Neural-network predictions for possibly hypothetical materials.

MgTeS3 (Pm), (110) surface; ML-DFT (r2SCAN); ionisation energy: 5.9 eV